Machine-learning estimates, not calculations

{"compound": "hexagonal BN", "system": "iron-on-boron substitution adjacent to a boron antisite on the nitrogen site", "method": "ML-estimated hybrid DFT (HSE06)", "binding energy (positive if they attract) (B_N(+1) + Fe_B(+1) → B_N–Fe_B(+2)) [eV]": 2.97}
{"compound": "c-Si", "system": "substitutional oxygen dopant adjacent to a substitutional indium dopant", "method": "ML-estimated hybrid DFT (HSE06)", "binding energy (positive if they attract) (Fermi level at the conduction band's bottom) [eV]": 1.34}
{"compound": "monoclinic ZrO2", "space_group": "P21/c", "system": "S on O's site next to Y on Zr's site", "method": "surrogate hybrid DFT (HSE06)", "remark": "shallow levels aren't counted", "transition level above valence band (+5/+3) [eV]": 1.18}
{"compound": "HfZrO4", "space_group": "Pc", "system": "Ge on Hf's site next to a vacancy of O, an ordered alloy", "method": "ML-hybrid DFT (HSE06)", "binding energy (positive if they attract) (Ge_Hf(-2) + v_O(0) → Ge_Hf–v_O(-2)) [eV]": 1.22}
{"compound": "tetragonal ZrSiO4", "space_group": "I41/amd, No. 141", "system": "vacancy on the oxygen sublattice adjacent to a tin-on-zirconium substitution", "method": "ML-hybrid DFT (HSE06)", "binding energy (positive if they attract) (Sn_Zr(-1) + v_O(0) → Sn_Zr–v_O(-1)) [eV]": 1.54}
{"compound": "rocksalt MgO", "system": "interstitial sodium atom adjacent to an indium-on-magnesium substitution", "method": "surrogate hybrid DFT (HSE06)", "binding energy (positive if they attract) (between neutral defects) [eV]": 0.42}
{"compound": "monoclinic HfO2", "system": "interstitial oxygen adjacent to an interstitial lithium atom", "method": "surrogate hybrid DFT (HSE06)", "remark": "shallow levels aren't counted", "transition level above valence band (+2/+1) [eV]": 0.6}
{"compound": "Y3Al5O12", "space_group": "Ia-3d", "system": "Cr migration by the interstitial mechanism, garnet, charge +1", "method": "estimated hybrid DFT (HSE06)", "migration barrier [eV]": 0.64}